Values estimated by a neural network.

ML-r2SCAN+rVV10 gives As3Sb3Te4 in I-42m a formation energy of 0.04 eV per atom.
ML-r2SCAN predicts that Sc6Ir5Mn in #71 has a formation energy of -0.96 eV per atom.
ML-r2SCAN+rVV10 predicts that Cs2Cu2Hg4GeS8 in #7 has a formation energy of -0.54 eV per atom.
ML-r2SCAN predicts that NaLi3Ti8N12 in R3m has a mean electron effective mass of 0.78 electron masses.
ML-r2SCAN gives Ta3Te5 in #12 an estimated band gap of 0.00 eV.
ML-r2SCAN+rVV10 with HSE06 band edges predicts that Pbcn W2C(010) on Fm-3m LiF(100) (remark: this method failed a lab check) has an electron barrier of 4.92 eV.
ML-r2SCAN predicts that Zr6Ru7Ga16 in #225 has a mean linear thermal expansion at 300 K of 10.2 ppm/K.
ML-r2SCAN predicts that La6CoSTa2 in R3 has a plasma frequency of 1.87 eV.
ML-r2SCAN+rVV10 gives Ti(0001) in contact with PbO(001) (litharge type) (remark: this method failed a lab check) a work of separation of 1.23 J/m².
ML-r2SCAN+rVV10 predicts that Sc4Ag5S4N2 in #139 has a shear modulus of 41.9 GPa.
ML-HSE06 + spin-orbit coupling predicts that ZnS0.125Te0.875/Al0.9375Ga0.0625Sb on GaSb(001) (remark: this method failed a lab check) has an electron barrier from the first layer into the second of 0.13 eV.
ML-r2SCAN gives aluminum containing dissolved platinum at 800 kelvin a free energy of segregation to grain boundaries of -0.56 eV.